Estimates, from a fitted model

# ML-estimated melting point [kelvins]; ML-estimated total thermal conductivity [W/m·K]; ML-estimated bulk modulus [GPa]; ML-estimated enthalpy of formation ΔH_f [eV/atom]
OsCl4 473, 2.61, 14.0, -0.57
TiSb0.5Si1.5 1702, 24.7, 125, -0.55
Ba2Cs3I10La 941, 0.368, 12.6, -1.88
YAl2Cu2 1456, 52, 98, -0.44
Sm4Ti4PbO15 1809, 1.41, 178, -3.41
PbSe4 750, 0.62, 27.9, -0.17
YbBi 1545, 7.0, 56, -0.92
GaAl 494, 95, 67, -0.04
Re6Bi4Se27 936, 1.22, 27.0, -0.25
Co2BiAs8 1066, 3.01, 109, -0.16
ScPb 1589, 24.6, 64, -0.55
Cd2Sn 522, 37.8, 45.9, -0.01
Na8PtO6 1179, 2.71, 60, -1.47
CuSb2 763, 26.1, 71, -0.03
Pd0.9P0.1 1486, 29.8, 178, -0.22
LuGe 1990, 21.6, 96, -0.89